Estimates for ideal, clean interfaces

* Nb3Se4(10-10)/WC(10-10): ML-r²SCAN+rVV10 W_sep 2.02 J/m^2
* I4/mmm Pt2Si(101) on Fd-3m YNi2(100): ML-r²SCAN+rVV10 W_sep 3.24 J/m^2